Surrogate-model predictions

surrogate HSE06 gives Nb on Mo's site next to interstitial Na in 2H-MoS2 (P63/mmc) a binding energy (positive if they attract) (Nb_Mo(-1) + Na_i(+1) → Nb_Mo–Na_i(0)) of 0.38 eV.
ML-HSE06 gives Li on Al's site next to Mg on Al's site in α-Al2O3 (R-3c) a binding energy (positive if they attract) (between neutral defects) of 0.87 eV.
surrogate HSE06 predicts that the Pt–Cu complex (Pt$_\text{Si}$–Cu$_\text{i}$) in diamond cubic Si has a binding energy (positive if they attract) (Fermi level at the valence band's top) of 0.05 eV.
estimated HSE06 predicts that F on As's site next to Te on As's site in zinc-blende GaAs (F-43m) has a binding energy (positive if they attract) (Fermi level at mid-gap) of 0.43 eV.
ML-HSE06 gives a vacancy of Hf next to interstitial vanadium (V, which isn't a vacancy) in HfO2 (Pca21) a binding energy (positive if they attract) (between neutral defects) of 8.56 eV.
estimated HSE06 gives the F–Be complex (F$_\text{O}$–Be$_\text{i}$) in tetragonal HfSiO$_4$ (#141) a binding energy (positive if they attract) (between neutral defects) of 1.12 eV.
ML-HSE06 predicts that the Ag–Ga complex (AgC–GaSi) in 4H-SiC has a binding energy (positive if they attract) (Ag_C(-1) + Ga_Si(-1) → Ag_C–Ga_Si(-2)) of -0.12 eV.
ML-predicted HSE06 predicts that the Ag–Ta complex (AgZn–TaZn) in B4 ZnO has a binding energy (positive if they attract) (Fermi level at the valence band's top) of 0.08 eV.
ML-estimated HSE06 predicts that the Hf–Si complex (HfZr–SiO) in monoclinic ZrO$_2$ (#14) has a binding energy (positive if they attract) (Fermi level at the conduction band's bottom) of 0.02 eV.
surrogate HSE06 predicts that the C–vacancy complex (CO–VGe) in alpha-quartz GeO$_2$ has a binding energy (positive if they attract) (C_O(+3) + v_Ge(0) → C_O–v_Ge(+3)) of 8.78 eV.
surrogate HSE06 gives the Ba–Ta complex (BaHf–TaHf) in monoclinic HfZrO$_4$ (#7) (compositionally ordered alloy) a binding energy (positive if they attract) (Ba_Hf(-2) + Ta_Hf(+1) → Ba_Hf–Ta_Hf(-1)) of 0.51 eV.
ML-predicted HSE06 predicts that Ge on Zn's site next to Mn on In's site in InGaZnO4 (P2/m) (an ordered alloy) has a binding energy (positive if they attract) (Ge_Zn(+2) + Mn_In(+1) → Ge_Zn–Mn_In(+3)) of -0.57 eV.
ML-HSE06 gives the Y–H complex (Y$_\text{Si}$–H$_\text{i}$) in quartz (SiO$_2$) (#154) a binding energy (positive if they attract) (Y_Si(-1) + H_i(-1) → Y_Si–H_i(-2)) of -0.48 eV.
ML-HSE06 gives the Ga–Te complex (GaAl–TeN) in 2H-AlN a binding energy (positive if they attract) (Fermi level at the valence band's top) of 0.34 eV.
surrogate HSE06 predicts that the Te–K complex (Te$_\text{O}$–K$_\text{i}$) in cubic Y$_2$O$_3$ (#206) has a binding energy (positive if they attract) (between neutral defects) of 0.59 eV.
estimated HSE06 gives the K–Na complex (K$_\text{B}$–Na$_\text{i}$) in c-BN a binding energy (positive if they attract) (K_B(+1) + Na_i(+1) → K_B–Na_i(+2)) of 0.48 eV.